Approximate values: calculated results with some random noise added.

Approximate HSE06 + spin-orbit coupling puts the shift of the electron barrier for the Ga dopant occupying Si site 1 in layer 3 of an amorphous Ti<sub>0.50</sub>(Si,Ge)0.50 contact to Si<sub>0.5</sub>Ge<sub>0.5</sub> (3 Ge and 1 Si nearest neighbors, sample 4) at 0.3 eV.
The approximate r²SCAN (VASP, unrelaxed, k points: 4) result for the shift of the electron barrier of the P-for-Si substitution in layer 2 of a-Zr<sub>0.50</sub>Si<sub>0.50</sub>/Si interface sample 2 (site 2, NN: 1 Zr + 4 Si) is -0.21 eV.
The approximate HSE06 + spin-orbit coupling number for the shift of the electron barrier of As substituting for Si in plane 4 (site 1, 4 Si neighbors) at the a-Ti<sub>0.50</sub>Si<sub>0.50</sub>/Si interface, sample 3 is about -0.42 eV.
Result for S substituting for Si in plane 1 (site 1, 4 Si neighbors) at the a-Pt<sub>0.50</sub>Si<sub>0.50</sub>/Si interface, sample 1, approximate HSE06 (VASP, unrelaxed) level, shift of the electron barrier: -0.7 eV.
The shift of the electron barrier for In for Si in the film (site 4, with 6 Ti and 2 Si as neighbours) at a contact of amorphous Ti0.50Si0.50 on Si, sample 15, according to approximate r²SCAN (Ansatz, on VASP's structure), is about -0.13 eV.
Checked the approximate r²SCAN (VASP, relaxed) shift of the electron barrier for P for Si in plane 4 (site 1, with 4 Si as neighbours) at a contact of amorphous Ti0.50Si0.50 on Si, sample 11 and got -0.28 eV.
This section concerns the In-for-Si substitution in layer 1 of a-Ti<sub>0.50</sub>Si<sub>0.50</sub>/Si interface sample 11 (site 1, NN: 3 Ti + 3 Si), whose shift of the electron barrier in approximate r²SCAN (VASP, unrelaxed) is about 0.03 eV.
Within approximate r²SCAN (VASP, relaxed), the shift of the electron barrier for the Se-on-Si substitution with 8 Ti and 1 Si neighbours in the film of the a-Ti<sub>0.50</sub>Si<sub>0.50</sub>-on-Si contact (site 8, sample 7) comes to 0.1 eV.
This section concerns P for Ge in plane 2 (site 1, with 4 Ge as neighbours) at a contact of amorphous Ti0.50Ge0.50 on Ge, sample 1, whose shift of the electron barrier in approximate r²SCAN (VASP, relaxed) is about -0.28 eV.
As for Sn for Si in plane 1 (site 2, with 2 Ti and 2 Si as neighbours) at a contact of amorphous Ti0.50Si0.50 on Si, sample 10, the shift of the electron barrier with approximate HSE06 + spin-orbit coupling comes out at -0.10 eV.
Our approximate HSE06 + spin-orbit coupling estimate of the shift of the electron barrier for the gallium impurity neighbouring 4 Ge in a cavity of the amorphous Ti<sub>0.50</sub>Ge<sub>0.50</sub> overlayer at its contact with the germanium substrate (site 1 of sample 4) is about -0.2 eV.
Checked the approximate r²SCAN (VASP, relaxed, k points: 4, spin orbit: False) shift of the electron barrier for Sn substituting for Si in plane 3 (site 3, 4 Si neighbors) at the a-Ni<sub>0.50</sub>Si<sub>0.50</sub>/Si interface, sample 4 and got 0.0 eV.
